These calculated values have been blurred a little, so none is exact

low quartz (SiO2), defect pair of a Hf dopant on a Si site and a Hf dopant on a Si site / approximate DFT-HSE06 / binding energy (positive if they attract) (Hf_Si(0) + Hf_Si(0) → Hf_Si–Hf_Si(0)) -0.24 eV
h-BN (P63/mmc), defect pair of a C dopant on a B site and a Mg dopant on a B site / approximate DFT-HSE06 / binding energy (positive if they attract) (C_B(+1) + Mg_B(0) → C_B–Mg_B(+1)) 0.84 eV
MgO (Fm-3m), vacancy of O next to interstitial H / approximate DFT-HSE06 (remark: the atom fills the vacancy) / binding energy (positive if they attract) (Fermi level at the conduction band's bottom) 0.52 eV
ZnTe, migration of the C interstitial, q = -2 / approximate DFT-HSE06 / migration barrier (in all three dimensions) 0.9 eV
wurtzite GaN (P63mc), As on N's site next to Zn on Ga's site / approximate DFT-HSE06 (remark: As_N–Zn_Ga(+3) can rearrange into a lower defect; As_N–Zn_Ga can rearrange into a lower defect) / binding energy (positive if they attract) (As_N(+1) + Zn_Ga(0) + 2 h⁺ → As_N–Zn_Ga(+3)) 1.73 eV
monoclinic HfO2 (P21/c), Ti on Hf's site next to interstitial F / approximate DFT-HSE06 (remark: Ti_Hf–F_i can rearrange into a lower defect; F_i can rearrange into a lower defect) / binding energy (positive if they attract) (Ti_Hf(0) + F_i(-1) → Ti_Hf–F_i(-1)) 0.08 eV
Y3Al5O12 (Ia-3d), Si migration by the interstitial mechanism, garnet, charge +2 / approximate DFT-r2SCAN (remark: 1 of the search's elastic bands or relaxations gave no result, which could hide a lower path; In r2SCAN a form with the displaced host atom further from the guest, or the host further rearranged, lies up to 0.4 eV below the lowest compact form) / migration barrier (in all three dimensions) 1.6 eV
Si3N4 (P63/m), migration of the Mn interstitial, β-phase, q = +2, unpaired electrons: 5 / approximate DFT-r2SCAN / migration barrier (along [0 0 1]) 0.15 eV
tetragonal TiSrO3, defect pair of a Sr vacancy and interstitial H / approximate DFT-HSE06 (remark: sensitive to the host's soft mode; the perfect host can distort, which the reference lacks; the host may rearrange around v_Sr–H_i(+1)) / transition level above valence band (+1/-1) 0.33 eV
InP, defect pair of an O dopant on a P site and a Se dopant on a P site / approximate DFT-HSE06 / binding energy (positive if they attract) (Fermi level at mid-gap) -0.22 eV
4H-SiC, defect pair of interstitial N and interstitial N / approximate DFT-HSE06 (remark: N_i can rearrange into a lower defect) / binding energy (positive if they attract) (between neutral defects) 2.57 eV
α-Al2O3 (R-3c), defect pair of a Ga dopant on an Al site and a Ti dopant on an Al site / approximate DFT-HSE06 / transition level above valence band (+1/0) 4.15 eV
tungstenite (WS2) (P63/mmc), defect pair of a Re dopant on a W site and a W vacancy / approximate DFT-HSE06 / transition level above valence band (0/-1) 0.52 eV
Si, defect pair of Ge on a lattice site and interstitial Cu / approximate DFT-HSE06 / transition level below conduction band (+1/0) 0.66 eV
cubic Y2O3 (Ia-3), Zr on Y's site next to interstitial H / approximate DFT-HSE06 / transition level above valence band (0/-1) 5.09 eV
GaP, defect pair of a Cd dopant on a Ga site and a Ga vacancy / approximate DFT-HSE06 (remark: Cd_Ga–v_Ga(0) can rearrange into a lower defect; the host may rearrange around Cd_Ga–v_Ga(0); Cd_Ga–v_Ga can rearrange into a lower defect; v_Ga can rearrange into a lower defect) / binding energy (positive if they attract) (Fermi level at the valence band's top) 1.94 eV
GaAs, defect pair of a Cu dopant on a Ga site and a N dopant on an As site / approximate DFT-HSE06 / binding energy (positive if they attract) (between neutral defects) 0.36 eV
ordered Hf0.5Zr0.5O2 (Pc), defect pair of a N dopant on an O site and a Ti dopant on a Hf site, compositionally ordered alloy / approximate DFT-HSE06 / binding energy (positive if they attract) (Fermi level at mid-gap) 0.38 eV
cubic In2O3, defect pair of a Mg dopant on an In site and a N dopant on an O site / approximate DFT-HSE06 / binding energy (positive if they attract) (Mg_In(-1) + N_O(+2) → Mg_In–N_O(+1)) 1.35 eV
ZnO, migration of the K interstitial, q = +1 / approximate DFT-r2SCAN / migration barrier (within the (0 0 1) plane) 1.03 eV
Si2N2O (Cmc21), defect pair of a B dopant on a Si site and a P dopant on a Si site / approximate DFT-HSE06 / transition level above valence band (+1/0) 0.1 eV
BAs (F-43m), migration of the N interstitial, zinc-blende, q = +1 / approximate DFT-r2SCAN / migration barrier (in all three dimensions) 1.54 eV
ZrSiO4 (I41/amd), S migration by the vacancy mechanism, zircon-type, on O's site, paired with a vacancy of O, charge 0 / approximate DFT-HSE06 (remark: At the highest saddle the closed shell isn't the lowest electronic state) / migration barrier (in all three dimensions) 4.53 eV
hexagonal La2O3, defect pair of a La vacancy and interstitial H / approximate DFT-HSE06 / transition level above valence band (-2/-4) 3.95 eV
beta-Ga2O3, defect pair of a C dopant on an O site and a S dopant on an O site / approximate DFT-HSE06 (remark: C_O–S_O(+6) may not be converged; C_O–S_O(+4) may not be converged; the host may rearrange around C_O–S_O(+4); the host may rearrange around C_O–S_O(+6)) / transition level below conduction band (+6/+4) 3.48 eV
anatase TiO2 (I41/amd), Al on Ti's site next to Y on Ti's site / approximate DFT-HSE06 / binding energy (positive if they attract) (between neutral defects) 0.64 eV
C (Fd-3m), Al on C's site next to a vacancy of C / approximate DFT-HSE06 / binding energy (positive if they attract) (Al_C(-1) + v_C(-1) → Al_C–v_C(-2)) 5.41 eV
m-ZrO2, defect pair of a C dopant on an O site and an O vacancy / approximate DFT-HSE06 / binding energy (positive if they attract) (C_O(-2) + v_O(+2) → C_O–v_O(0)) 1.76 eV
cubic Sc2O3, defect pair of a F dopant on an O site and interstitial H / approximate DFT-HSE06 / transition level above valence band (+2/0) 3.58 eV
CuAu-I ordered In0.5Ga0.5As, defect pair of a C dopant on an As site and a Sn dopant on an In site, compositionally ordered alloy / approximate DFT-HSE06 / binding energy (positive if they attract) (Fermi level at the conduction band's bottom) 0.53 eV
GeO2 (P3121), Ar migration by the interstitial mechanism, α-quartz, charge 0 / approximate DFT-r2SCAN / migration barrier (along [0 0 1]) 0.31 eV
AlN, defect pair of a B dopant on an Al site and a N self-interstitial / approximate DFT-HSE06 (remark: the host may rearrange around B_Al–N_i(-3); B_Al–N_i(-3) may not be converged) / transition level above valence band (-1/-3) 5.12 eV